ML estimates for materials that may not exist (not simulated directly):

| Crystal | Symmetry | Case | Method | Result |
|---|---|---|---|---|
| Ag2InBiS2Se2 | C2 | - | ML-r2SCAN+rVV10 | elastic constant (C12) 37 GPa |
| ZnCoMnF₆ | P4₂nm | for T = 300 K | ML-r2SCAN+U | median lifetime (heat carriers) 4.8 ps |
| Sr₂CdUO₆ | P2₁/c | - | ML-DFT-r2SCAN | mean longitudinal polar phonon 54.7 meV |
| CoMgS2 | I-42d | - | ML-r2SCAN and HSE06 | largest clamped film e31f 0.233 C/m² |
| Zr3InC4 | Pm-3m | - | ML-DFT-r2SCAN | interband ε2 (1.5 eV) 16.7 |
| Ba₂MgIr | R3m | - | ML-r2SCAN+rVV10 | absorption of a small sphere in water (700 to 1350 nm) 8.50 μm²/μm³ |
| antimonyl chloride | P2₁/c | - | ML-DFT-HSE06 | predicted least direct gap with spin-orbit coupling 4.13 eV |
| Al4NiIr2Pt | P3m1 | - | ML-DFT-r2SCAN | mean sound speed 2.94 km/s |